Learned estimates of DFT results for possibly hypothetical materials (not first-principles results)

When C12H14Cl2N2 in Pnnm is calculated with ML-HSE06, the predicted energy band gap is 3.9 eV. When Al3As4InSeZn in R3m (temperature: 300) is calculated with ML-r2SCAN, the directionally averaged lattice thermal conductivity κl at 300 K for a monoisotopic composition (Peierls–Boltzmann equation, r2SCAN) is 16 W/m-K. We ran ML-r2SCAN on AsGaN2 in I-42d (at 300 K) and found that its lattice thermal conductivity κ_pure of isotopically pure material is 34 W/m-K. When NbRe3Ta4(010) in Pmmm is calculated with ML-r2SCAN, the work function Φ is 4.7 eV. We ran ML-r²SCAN+rVV10 on the Zn(10-10)/monolayer SnSe junction and found that its unrelaxed work of adhesion is 0.6 J/m2. When Al4Cd3Ga2S12(100) in C2 is calculated with ML-r²SCAN+rVV10, the E_vac − E_VBM is 6.6 eV. When La_Cd in As2Ba2Cd in Ibam (in the growth that favours it most) is calculated with ML-r²SCAN+rVV10 with HSE06 band edges (remark: further charges may be stable), the formation energy for EF in the middle of the band gap is 1.2 eV. When AgPt3 in Cmmm is calculated with ML-r2SCAN, the plasma frequency ωp is 7.0 eV. We ran ML-r2SCAN on ErMoN3 in P-6 (at 300 K) and found that its lattice thermal conductivity κ_pure of isotopically pure material is 9 W/m-K. We ran ML-r2SCAN on Be5CaP4 in R3m (remark: without LO-TO splitting) and found that its highest phonon wavenumber at q = 0 (without LO–TO splitting) is 611 1/cm. When MnSe4V in C2/m is calculated with ML-r2SCAN, the resistivity ρ at 300 K is 102 μΩ·cm. When Nb_Sn in As3Mg2PSn2 in C2 (in the growth that favours it most) is calculated with ML-r²SCAN with HSE06 band edges (remark: further charges may be stable), the formation energy for EF in the middle of the band gap is 2.5 eV. We ran ML-r2SCAN on Ti4Ta3GaAlC6 in P2/m and found that its predicted energy band gap is 0.0 eV. When Al3Cu7Eu2Zr in F-43m is calculated with ML-r²SCAN, quasi-harmonic to first order, the mean linear thermal expansion coefficient at 300 K from r2SCAN is 15 10⁻⁶/K. When BaCoFePdY in P-6m2 is calculated with ML-r2SCAN, the plasma frequency ωp is 2.3 eV. When HfGa3 on AlN(000-1) is calculated with ML-r2SCAN, the specific interfacial energy is 1.8 J/m2. We ran ML-r²SCAN+rVV10 on amorphous Ti73Sn27 oxide (remark: a learned potential made the glass) and found that its formation energy is -2.9 eV per atom. We ran ML-r²SCAN+rVV10 with HSE06 band edges on L12 Ni3Si(100) on top of cubic BaTe(100) (remark: this method failed a lab check) and found that its Schottky barrier height for electrons is 0.3 eV. We ran ML-r2SCAN on amorphous Al53Si35Ti12 oxide (remark: a learned potential made the glass) and found that its formation energy is -3.0 eV per atom. When monoclinic Cu6Sn5(001) with a hexagonal ScB2(11-20) overlayer is calculated with ML-r²SCAN+rVV10 (remark: this method failed a lab check), the work per unit area to separate the interface into two free surfaces is 2.6 J/m2. When the Au(111)/monolayer WSi2N4 junction is calculated with ML-r²SCAN+rVV10 with HSE06 band edges (remark: this method failed a lab check), the Schottky barrier height for electrons is 1.6 eV. When the interface between Nb3Ga and GaAs(110) is calculated with ML-r2SCAN, the specific interfacial energy is 0.6 J/m2. When HfLi2Nb2O10Ti in I4/m is calculated with ML-r²SCAN, quasi-harmonic to first order, the mean linear thermal expansion coefficient at 300 K from r2SCAN is 8 10⁻⁶/K. We ran ML-HSE06 on Bi_S in KS2Sc in R-3m (remark: further charges may be stable) and found that its (+1/0) charge transition level above the VBM is 1.1 eV. When Ba3F8Sr in I4/mmm is calculated with ML-r2SCAN, the static dielectric constant ε0 is 7. When CInSc3(221) in Pm-3m is calculated with ML-RPBE, the DFT-RPBE adsorption energy E_ads of N is -2.1 eV. We ran ML-r2SCAN on Mn2Ir3Ge in Cmmm and found that its plasma frequency ωp is 3.2 eV. When Au2CaGeS4Se4Ti2 in P2 is calculated with ML-r2SCAN, the heat of formation is -1.0 eV per atom. We ran ML-HSE06+SOC on the interface of Si0.6875Ge0.21875Sn0.09375 with SiGe (Ge fraction 0.21875), strained to Ge (001) (remark: this method failed a lab check) and found that its conduction-band offset (Si0.78125Ge0.21875 minus Si0.6875Ge0.21875Sn0.09375) is -0.2 eV. When a pair of Cr_Ru and Ru_Cr antisite defects in CrRu7 in P1 (charge: 0) is calculated with ML-r2SCAN, the formation energy of a close antisite pair is -0.1 eV. When LiNaS2Sr in P3m1 (at 300 K) is calculated with ML-r²SCAN+rVV10, the lattice thermal conductivity κ_pure of isotopically pure material is 4 W/m-K. We ran ML-r²SCAN+rVV10 on P-3m1 Ni2In3(01-11) on Pm-3m ScRh3(100) (remark: this method failed a lab check) and found that its work per unit area to separate the interface into two free surfaces is 3.4 J/m2.